- film of fcc gold(111) on orthorhombic indium oxyfluoride (011): ML-r2SCAN+rVV10 shortest distance across 2.45 Å
- film of tetragonal boron phosphate (100) on cubic barium fluoride (111): ML-r2SCAN+rVV10 shortest distance across 1.57 Å
- film of tetragonal titanium hydride (112) on cubic zinc sulfide (111)B, fit 3: ML-r2SCAN+rVV10 shortest distance across 1.94 Å
- film of orthorhombic antimony trisulfide (100) on hexagonal Sc5Ge3(0001): ML-r2SCAN+rVV10 shortest distance across 2.47 Å
- film of cubic LaCd(110) on orthorhombic dicalcium germanide (001): ML-r2SCAN+rVV10 shortest distance across 2.97 Å
- film of C15 HfMo2(111) on trigonal InSiTe3(0001): ML-r2SCAN+rVV10 shortest distance across 2.66 Å
- film of β-TeO3(01-12) on cubic strontium sulfide (100): ML-r2SCAN+rVV10 shortest distance across 2.18 Å
- film of orthorhombic Sr2In2O5(100) on cubic gallium arsenide (100), fit 2: ML-r2SCAN+rVV10 shortest distance across 1.79 Å
- film of C15 YPt2(110) on tetragonal tin dioxide (100): ML-r2SCAN+rVV10 shortest distance across 2.06 Å
- I4/mmm ZrH2(101) on Pbcn FeAl3Si2(001): ML-r2SCAN+rVV10 shortest distance across 1.87 Å
- film of trigonal germanium dioxide (10-11) on orthorhombic barium titanate (100), fit 2: ML-r2SCAN+rVV10 shortest distance across 1.77 Å
- film of silica(100) (P41212) on orthorhombic InGaN2(010) [wurtzite (10-10)], fit 2: ML-r2SCAN+rVV10 shortest distance across 1.71 Å
- P-3m1 SrMg2Bi2(0001) on R-3c Al2O3(0001): ML-r2SCAN+rVV10 shortest distance across 2.12 Å
- film of Chevrel-phase Mo3Te4(10-11) on fergusonite praseodymium niobate (110): ML-r2SCAN+rVV10 shortest distance across 2.20 Å
- film of tetragonal AlInAs2(112) [zincblende (110)] on cubic lead selenide (100): ML-r2SCAN+rVV10 shortest distance across 2.46 Å
- Pm-3m HfRu(110) on F-43m InP(110): ML-r2SCAN+rVV10 shortest distance across 2.43 Å